Rough figures, taken from calculations and perturbed at random

Y2O3 in Ia-3, B migration by the interstitial mechanism, bixbyite, charge +3 by approximate r2SCAN meta-GGA => E_m (3D) 2.02 eV
zinc-blende gallium monoarsenide in No. 216, migration of the Se(As)–Vac(As) pair, q = -2 by approximate r2SCAN meta-GGA => E_m (3D) 2.75 eV
low quartz (silicon(IV) oxide), Ge–S complex (Ge(Si)–S(O)) by approximate HSE06 hybrid DFT => binding energy E_b (> 0 is attractive) for Ge(Si)^0 + S(O)^+1 -> (Ge(Si)-S(O))^+1 0.28 eV
diamond (carbon), As–C complex (As(C)–C(i)) by approximate HSE06 hybrid DFT => acceptor ionization energy (0/-1) 3.84 eV
wurtzite gallium mononitride in No. 186, Cd–Zn complex (Cd(Ga)–Zn(Ga)) by approximate HSE06 hybrid DFT => binding energy E_b (> 0 is attractive) for Cd(Ga)^0 + Zn(Ga)^0 -> (Cd(Ga)-Zn(Ga))^0 0.34 eV
h-BN in P63/mmc, C on B's site next to N on B's site by approximate HSE06 hybrid DFT => charge-state transition level (+2/+1) referenced to the VBM 0.17 eV
monoclinic HfO2 in P21/c, C on O's site next to Ta on Hf's site by approximate HSE06 hybrid DFT => binding energy E_b (> 0 is attractive) for C(O)^+1 + Ta(Hf)^+1 -> (C(O)-Ta(Hf))^+2 0.58 eV
alpha-aluminum(III) oxide, C–Y complex (C(O)–Y(Al)) by approximate HSE06 hybrid DFT => binding energy E_b (> 0 is attractive) for C(O)^+3 + Y(Al)^0 -> (C(O)-Y(Al))^+3 0.75 eV
diamond cubic Si in Fd-3m, P on Si's site next to S on Si's site by approximate HSE06 hybrid DFT => binding energy E_b (> 0 is attractive) for neutral pair from neutral constituents 0.75 eV
4H-SiC in P63mc, Al on Si's site next to a vacancy of Si by approximate HSE06 hybrid DFT (remark: Al_Si–v_Si(0) can rearrange into a lower defect; Al_Si–v_Si can rearrange into a lower defect; v_Si can rearrange into a lower defect) => binding energy E_b (> 0 is attractive) for Al(Si)^0 + Vac(Si)^0 -> (Al(Si)-Vac(Si))^0 0.53 eV
CuAu-I ordered InGaAs2 in P-4m2, Be on Ga's site next to a vacancy of In, an ordered alloy by approximate HSE06 hybrid DFT (remark: Be_Ga–v_In(0) can rearrange into a lower defect; the host may rearrange around Be_Ga–v_In(0); Be_Ga–v_In can rearrange into a lower defect; v_In can rearrange into a lower defect) => binding energy E_b (> 0 is attractive) for neutral pair from neutral constituents 0.77 eV
baddeleyite (zirconium(IV) oxide), Hf–vacancy complex (Hf(Zr)–Vac(Zr)) by approximate HSE06 hybrid DFT (remark: Hf_Zr–v_Zr can rearrange into a lower defect; v_Zr can rearrange into a lower defect) => binding energy E_b (> 0 is attractive) for Hf(Zr)^0 + Vac(Zr)^-4 -> (Hf(Zr)-Vac(Zr))^-4 0.21 eV
2H-MoS2 in P63/mmc, Cl on S's site next to Se on S's site by approximate HSE06 hybrid DFT (remark: Cl_S–Se_S(0) has its parts in two layers) => binding energy E_b (> 0 is attractive) for neutral pair from neutral constituents 0.18 eV
InGaZnO4 in P2/m, Mn migration by the interstitial mechanism, ordered crystalline, charge +2, unpaired electrons: 5 by approximate r2SCAN meta-GGA (remark: In r2SCAN a form with the displaced host atom further from the guest, or the host further rearranged, lies up to 0.4 eV below the lowest compact form) => migration energy along [0 1 0] 0.19 eV
wurtzite AlN in P63mc, Hf on Al's site next to Ti on Al's site by approximate HSE06 hybrid DFT => acceptor ionization energy (0/-1) 5.12 eV
α-calcium difluoride, vacancy–vacancy complex (Vac(F)–Vac(F)) by approximate HSE06 hybrid DFT => binding energy E_b (> 0 is attractive) for E_F at the CBM -0.53 eV